Values estimated by a neural network (not first-principles results):

[ML-DFT-PBEsol] SrPd2In(010) slab (space group Pna21): work function = 3.37 eV
[ML-hybrid DFT (HSE06)] LiErMo3O8 (space group P3m1), Er on Mo's site (remark: further charges may be stable; 4f levels left out): transition level ε(+1/0) measured from the VBM = 0.87 eV
[ML-r2SCAN with HSE06 band edges] scandium tantalate (ScTaO4) (space group P2/c), fluorine dopant on an oxygen site (remark: further charges may be stable): transition level ε(+1/0) measured from the VBM = 4.79 eV
[ML-r2SCAN+rVV10] film of P63/mmc Sr(10-11) on I-4 Hg2GeSe4(001) (remark: this method failed a lab check): separation work = 2.76 J/m²
[ML-r2SCAN+rVV10 with HSE06 band edges] Fm-3m RbCl(100) covered by Fm-3m CdO(100): valence band offset (CdO relative to RbCl) = 2.18 eV
[ML-HSE06 + SOC] interface of GaP0.25Sb0.75 with In0.1875Al0.625Ga0.1875P on a (001) AlAs0.25Sb0.75 substrate (remark: this method failed a lab check): valence band offset (GaP0.25Sb0.75 relative to In0.1875Al0.625Ga0.1875P) = 0.82 eV
[ML-r2SCAN+U, with HSE06's ε∞] alpha-KGW: static relative permittivity = 13.0
[ML-DFT (r2SCAN)] Sc8Ge3PSe4 (space group R-3m): B0 = 83 GPa
[ML-r2SCAN+rVV10] GaSe3 (space group P21/c), T/K = 300: lattice thermal conductivity κ_pure of isotopically pure material = 1.47 W/(m K)
[ML-DFT (r2SCAN)] BaIn2SiS6 (space group P1), T/K = 300: lattice thermal conductivity κ_pure of isotopically pure material = 0.73 W/(m K)
[ML-hybrid DFT (HSE06)] FeGe2O5 (space group Cmcm): optical permittivity ε_opt = 3.68
[ML-r2SCAN+rVV10] amorphous B55Al45 oxynitride with 23% N (remark: a learned potential made the glass): modulus of elasticity in tension = 108 GPa
[ML-r2SCAN with HSE06 band edges] CdTe(001)–Mo2B interface (remark: this method failed a lab check): n-type SBH = 0.46 eV
[ML-DFT (r2SCAN)] C10H16N2S2 (space group C2/c): predicted E_gap = 3.46 eV
[ML-r2SCAN+rVV10 with HSE06 band edges] BaGa2As2 (space group P21/c), Be on As's site, in the growth that favours it most (remark: further charges may be stable): midgap formation energy = 1.56 eV
[ML-r2SCAN+rVV10] amorphous Ba56Al44 oxide (remark: a learned potential made the glass): modulus of elasticity in tension = 56 GPa
[ML-DFT (r2SCAN)] vanadyl arsenate (VO(AsO4)) (space group Pnma), T/K = 300: lattice thermal conductivity κ_pure of isotopically pure material = 4.3 W/(m K)
[ML-r2SCAN+rVV10] SrCaCl4(110) slab (space group I41/a): γ_surf = 0.45 J/m²
[ML-DFT (r2SCAN)] FrF3 (space group P-62m), fluorine–francium anti-site defect pair, charge: 0: formation energy of a close antisite pair = 3.26 eV
[ML-DFT (r2SCAN)] amorphous Fe58B16P18Co8 (remark: a learned potential made the glass): formation energy = -0.10 eV/atom
[ML-RPBE] Gd2GeSe(110) slab (space group P4/mmm): adsorption energy of atomic hydrogen at the GGA-RPBE level = 0.00 eV
[ML-r2SCAN+rVV10] NbSeO5(001) slab (space group P1): IP = 8.44 eV
[ML-r2SCAN+rVV10 with HSE06 band edges] CdIn2SnP4 (space group I-42m), carbon dopant on a phosphorus site (remark: further charges may be stable): transition level ε(0/-1) measured from the VBM = 0.04 eV
[ML-DFT (r2SCAN)] Bi3InSe2 (space group I4/mmm): electron-phonon resistivity at 300 K = 56 μΩ·cm